Rough figures, taken from calculations and perturbed at random

approximate r2SCAN predicts that Ta(i) [+2] in Si2N2O (orthorhombic, unpaired electrons: 3) has a migration barrier (along [0 0 1]) of 0.79 eV.